Estimates, from a fitted model

Table. ML-estimated band gap [eV].
LiAl0.48Co0.52O2 (R-3m, rhombohedral), 2.98
Ag2CdGeSe4, 1.42
NaIn0.6Sm0.4I4O12, 4.08
CaMg2InN3, 2.27
KScBe2O3F2, 6.84
Ga0.1Fe0.9Br3, 1.77
Lu8Mn3Cu3S21, 1.39
KCd0.95GaTe3As0.05, 1.54
NaSrPS4, 3.81
Eu2CoGe2S6O, 2.01
Ho2Pd3Se5O10, 1.93
Sc3HoO6, 5.75
CuSb(PS3)2, 1.72
RbInO2 (Pbca, orthorhombic), 3.39
Y0.4Sc0.6VO4, 3.46
V0.96Ta0.04O2, 0.58
SrAg2SnS4 (I222, orthorhombic), 1.63
Eu2CuS3 (Pnma, orthorhombic), 1.65
InCuS1.8Se0.2, 1.37
Cs0.8K0.2LiSe, 3.15
EuFeS3, 0.82
Li4.59Al0.41TeO6, 4.84
BiOCl0.12I0.88, 1.73
RbZrZnS3, 2.04
CrCuGeSe4 (I-4, tetragonal), 0.85
Cd0.1Zn0.9S, 3.39
RbHo0.6In0.4Te2, 1.83
Bi0.1GeSb1.9, 0.41
La2GeSe4, 1.52
Ba2P3Se5O18, 5.04
BaIr0.15Ru0.85O3, 0.22
LiVCd0.25Cu0.75O4, 2.15